Machine-learning estimates for materials that may not exist (not simulated directly):

With ML-r2SCAN+U+rVV10, we obtain for CsTl₂MnCl₅ (I4/mcm, #140) an effective mass of a hole (m*h) of 1.8 m_e.